crystal, symmetry, theory, result
hexagonal BeO(0001)B grown on hexagonal BaNiO₃(10-10), -, ML-r²SCAN+rVV10 with HSE06 band edges, VBM of the film relative to the substrate -0.35 eV
KTmS₂, R-3m, ML-r²SCAN+rVV10, "isotopically pure average lattice thermal conductivity at 300 K (r2SCAN, BTE) 5.8 W m-1 K-1"
monolayer phosphorene on a TaN(100) electrode, -, ML-r²SCAN+rVV10, unrelaxed W_sep 2.99 J/m²
Ca₂PCl₂, P2₁/c, ML-r²SCAN, electron band mass 1.22 mₑ